film of orthorhombic Zn2SnO4(010) [spinel (110)] on cubic MgAl2O4(111) by ML-r²SCAN+rVV10 with HSE06 band edges -> valence band discontinuity ΔEv (positive if higher in the film) 0.68 eV
film of hexagonal WSe2(0001) on cubic AlP(100) by ML-r²SCAN+rVV10 with HSE06 band edges -> valence band discontinuity ΔEv (positive if higher in the film) 0.17 eV
R-3m Bi2Te3(0001) on F-43m ScNiSb(110) by ML-r²SCAN+rVV10 with HSE06 band edges -> valence band discontinuity ΔEv (positive if higher in the film) -0.90 eV
film of TiO2(100) [P42/mnm] on TiO2(110) [P42/mnm] by ML-r²SCAN+rVV10 with HSE06 band edges -> valence band discontinuity ΔEv (positive if higher in the film) 0.02 eV
I41/a AgTcO4(112) on R-3m BaGeF6(10-10), fit 2 by ML-r²SCAN+rVV10 with HSE06 band edges -> valence band discontinuity ΔEv (positive if higher in the film) 3.10 eV
film of cubic MgS(100) on cubic Si(110), fit 3 by ML-r²SCAN+rVV10 with HSE06 band edges -> valence band discontinuity ΔEv (positive if higher in the film) -2.21 eV
film of 4H SiC(11-20) on orthorhombic Y3TaO7(010) by ML-r²SCAN+rVV10 with HSE06 band edges -> valence band discontinuity ΔEv (positive if higher in the film) 1.17 eV
F-43m GaSb(110) on I-42d CuGaS2(101), fit 2 by ML-r²SCAN+rVV10 with HSE06 band edges -> valence band discontinuity ΔEv (positive if higher in the film) 0.99 eV
F-43m InSb(110) on Pa-3 SrN2O6(110) by ML-r²SCAN+rVV10 with HSE06 band edges -> valence band discontinuity ΔEv (positive if higher in the film) 4.78 eV
film of cubic RbH(100) on cubic BaSnO3(100), fit 2 by ML-r²SCAN+rVV10 with HSE06 band edges -> valence band discontinuity ΔEv (positive if higher in the film) 0.15 eV
Fddd BaAu2P4(111) on Fm-3m Mg2Si(111) by ML-r²SCAN+rVV10 with HSE06 band edges -> valence band discontinuity ΔEv (positive if higher in the film) -0.25 eV
film of tetragonal SrMoO4(001) on hexagonal MoTe2(0001) by ML-r²SCAN+rVV10 with HSE06 band edges -> valence band discontinuity ΔEv (positive if higher in the film) -3.05 eV
film of cubic CdSe(110) on cubic ZrO2(110) by ML-r²SCAN+rVV10 with HSE06 band edges -> valence band discontinuity ΔEv (positive if higher in the film) 1.83 eV
film of rhombohedral CsICl2(0001) on monoclinic Ba2Bi2O5(100) by ML-r²SCAN+rVV10 with HSE06 band edges -> valence band discontinuity ΔEv (positive if higher in the film) -0.85 eV
Fm-3m LiH(100) on Fm-3m PbS(111) by ML-r²SCAN+rVV10 with HSE06 band edges -> valence band discontinuity ΔEv (positive if higher in the film) -1.31 eV
film of rhombohedral KLaS2(10-14) on cubic GaAs(111)B by ML-r²SCAN+rVV10 with HSE06 band edges -> valence band discontinuity ΔEv (positive if higher in the film) -1.90 eV
film of orthorhombic RuGa2(010) on tetragonal Ca3BN3(110) by ML-r²SCAN+rVV10 with HSE06 band edges -> valence band discontinuity ΔEv (positive if higher in the film) 0.90 eV
film of rhombohedral InSe(0001) on β-Ag2MoO4(111) by ML-r²SCAN+rVV10 with HSE06 band edges -> valence band discontinuity ΔEv (positive if higher in the film) -0.11 eV
film of monoclinic ZrO2(11-1) on hexagonal Na3P(0001) by ML-r²SCAN+rVV10 with HSE06 band edges -> valence band discontinuity ΔEv (positive if higher in the film) -3.76 eV
film of zinc-blende AlSb(100) on rhombohedral KErS2(0001) by ML-r²SCAN+rVV10 with HSE06 band edges (remark: 4f levels left out) -> valence band discontinuity ΔEv (positive if higher in the film) -0.54 eV
film of SnSe(010) [Cmcm] on tetragonal CuGaS2(110) by ML-r²SCAN+rVV10 with HSE06 band edges -> valence band discontinuity ΔEv (positive if higher in the film) 0.61 eV
film of tetragonal CaMoO4(112) on tetragonal Cu2CdGeSe4(001) by ML-r²SCAN+rVV10 with HSE06 band edges -> valence band discontinuity ΔEv (positive if higher in the film) -3.58 eV
film of orthorhombic InI(111) on 4H SiC(0001)A by ML-r²SCAN+rVV10 with HSE06 band edges -> valence band discontinuity ΔEv (positive if higher in the film) 1.28 eV
film of orthorhombic BaTiO3(100) on kesterite Cu2ZnSnS4(100) by ML-r²SCAN+rVV10 with HSE06 band edges -> valence band discontinuity ΔEv (positive if higher in the film) -0.76 eV